Machine-learning estimates, not calculations

With ML-predicted r²SCAN, we obtain for In-vacancy-assisted migration of In-site Mo in bixbyite diindium trioxide (q=-3) a migration barrier of 2.61 eV.
Calculations on C migration by the interstitial mechanism in Cu2O [Pn-3m] (cuprite, charge +2) with ML-HSE06 yield a migration barrier of 1.17 eV.
With estimated r²SCAN, we obtain for Hf hopping between interstitial positions in rhombohedral lanthanum aluminium oxide (q=+2) a migration barrier of 1.63 eV.
Calculations on vanadium migration by the interstitial mechanism in InP [F-43m] (zinc-blende, charge +2) with estimated r²SCAN yield a migration barrier of 1.4 eV.
With ML-HSE06, we obtain for B migration by the interstitial mechanism in MgO [Fm-3m] (rock-salt, charge +1) a migration barrier of 1.71 eV.
Calculations on Sb hopping between interstitial positions in rhombohedral yttrium oxide fluoride (q=-1) with estimated r²SCAN yield a migration barrier of 1.19 eV.
With surrogate r²SCAN, we obtain for O-vacancy-assisted migration of O-site C in hexagonal lanthanum sesquioxide (q=-2) a migration barrier of 2.35 eV.
With estimated r²SCAN, we obtain for Fe migration by the interstitial mechanism in Al2O3 [C2/m] (θ-phase, charge +2) a migration barrier of 0.55 eV.
Calculations on Si-vacancy-assisted migration of Si-site Cr in elemental silicon (Si) (q=+1) with surrogate r²SCAN yield a migration barrier of 1.5 eV.
Calculations on Ga hopping between interstitial positions in zircon-type hafnium(IV) silicate (q=-1) with ML-predicted r²SCAN yield a migration barrier of 0.51 eV.
Calculations on Ca hopping between interstitial positions in aluminium arsenide (AlAs) (q=+2) with surrogate r²SCAN yield a migration barrier of 1.56 eV.
Calculations on Sn hopping between interstitial positions in zircon-type ZrSiO₄ (q=0) with ML-predicted HSE06 yield a migration barrier of 0.49 eV.
With ML-r²SCAN, we obtain for Co hopping between interstitial positions in rutile titanium(IV) oxide (q=+1) a migration barrier of 0.72 eV.
Calculations on C-vacancy-assisted migration of C-site Mg in diamond-cubic carbon (q=-3) with estimated HSE06 yield a migration barrier of 7.49 eV.
With ML-HSE06, we obtain for Cu migration by the interstitial mechanism in SiO2 [P3221] (α-quartz, charge 0) a migration barrier of 0.13 eV.
Calculations on Bi migration by the interstitial mechanism in Y3Al5O12 [Ia-3d] (garnet, charge +3) with ML-predicted r²SCAN yield a migration barrier of 1.47 eV.
With surrogate r²SCAN, we obtain for Cu hopping between interstitial positions in orthorhombic disilicon dinitride oxide (q=+2) a migration barrier of 0.39 eV.
With ML-estimated r²SCAN, we obtain for Ni hopping between interstitial positions in polar orthorhombic hafnium(IV) oxide (q=+3) a migration barrier of 2.61 eV.
With ML-HSE06, we obtain for Bi hopping between interstitial positions in fluorite-type calcium difluoride (q=+1) a migration barrier of 1.22 eV.
Calculations on C-vacancy-assisted migration of C-site Ca in 4H-carborundum (q=-2) with ML-estimated r²SCAN yield a migration barrier of 4.78 eV.
With ML-r²SCAN, we obtain for Y-vacancy-assisted migration of Y-site As in bixbyite yttrium sesquioxide (q=-1) a migration barrier of 2.78 eV.
Calculations on Cr hopping between interstitial positions in gallium mononitride (GaN) (q=+1) with surrogate r²SCAN yield a migration barrier of 1.37 eV.
With ML-estimated HSE06, we obtain for As hopping between interstitial positions in wurtzite beryllium monoxide (q=-1) a migration barrier of 1.02 eV.
Calculations on Sb hopping between interstitial positions in bulk 2H-tungsten(IV) selenide (q=+1) with ML-estimated HSE06 yield a migration barrier of 1.1 eV.
With estimated r²SCAN, we obtain for Al migration by the interstitial mechanism in ZrO2 [P21/c] (monoclinic, charge +3) a migration barrier of 2.19 eV.
Calculations on P hopping between interstitial positions in cadmium(II) telluride (CdTe) (q=+1) with estimated r²SCAN yield a migration barrier of 0.68 eV.
Calculations on As hopping between interstitial positions in zinc telluride (ZnTe) (q=-1) with surrogate r²SCAN yield a migration barrier of 0.58 eV.
With estimated r²SCAN, we obtain for Cr hopping between interstitial positions in rutile tin(IV) oxide (q=+2) a migration barrier of 0.91 eV.
With ML-HSE06, we obtain for Pt migration by the interstitial mechanism in InGaAs2 [P-4m2] (ordered zinc-blende, charge 0) a migration barrier of 0.63 eV.
With ML-predicted r²SCAN, we obtain for Br migration by the vacancy mechanism in SnO [P4/nmm] (tetragonal, on O's site, paired with a vacancy of O, charge +1) a migration barrier of 1.98 eV.
With ML-predicted r²SCAN, we obtain for H hopping between interstitial positions in zincblende boron monoarsenide (q=+1) a migration barrier of 0.68 eV.
Calculations on C hopping between interstitial positions in α-quartz germanium(IV) oxide (q=-2) with ML-estimated r²SCAN yield a migration barrier of 1.89 eV.